Task: estimate the ML-r²SCAN result for intermetallic Pd2TiAu [Fm-3m].
Answer: shear modulus 40.2 GPa

Q: What does ML-r2SCAN+rVV10 give for Ba8GaN2 (barium gallium nitride) [C2/m]?
A: The shear modulus is 4.72 GPa.

Q: What does ML-r²SCAN give for Sc2MnGa2B2W [Fmm2]?
A: The shear modulus is 97 GPa.

Q: What does ML-r²SCAN give for Gd2CTe [P6_3/mmc]?
A: The shear modulus is 54 GPa.

Q: What does ML-r²SCAN give for Ca2La28Sc2Nb3Os [C2/m]?
A: The shear modulus is 14.5 GPa.

Task: estimate the ML-r²SCAN result for Sc4NbTl7B4O11 [Ima2].
Answer: shear modulus 25.4 GPa

Q: What does ML-r2SCAN+rVV10 give for LaNd2ThSb4 (lanthanum neodymium thorium antimonide) [I4_1/amd]?
A: The shear modulus is 37.3 GPa.

Task: estimate the ML-r2SCAN+rVV10 result for AgC4N2H4Cl2 [C2/c].
Answer: shear modulus 9.0 GPa

Task: estimate the ML-r²SCAN result for intermetallic Tm2Ga8Co3 [Pm-3].
Answer: shear modulus 67 GPa

Task: estimate the ML-r2SCAN+rVV10 result for BaHg3Po4 [P-62m].
Answer: shear modulus 9.0 GPa

Q: What does ML-r2SCAN+U give for BeCoRhO4 [Pnma]?
A: The shear modulus is 125 GPa.

Task: estimate the ML-r²SCAN result for MgC16N16 [P3m1].
Answer: shear modulus 11.1 GPa

Q: What does ML-r²SCAN give for AgAl3P2S2 [P-4m2]?
A: The shear modulus is 32.2 GPa.

Task: estimate the ML-r2SCAN+rVV10 result for Sr6NiB2Ru6 [R3].
Answer: shear modulus 24.8 GPa

Task: estimate the ML-r²SCAN result for ScIrCoAl3 [P-3m1].
Answer: shear modulus 84 GPa

Task: estimate the ML-r²SCAN result for Ta7Nb24Si7Ni2 [Pmc21].
Answer: shear modulus 93 GPa